These calculated values have been blurred a little, so none is exact

[approximate HSE06] monoclinic hafnium(IV) oxide, (C_O–F_i) defect complex (remark: the host may rearrange around C_O–F_i(-1); C_O–F_i can rearrange into a lower defect): acceptor ionization energy (-1/0) = 3.25 eV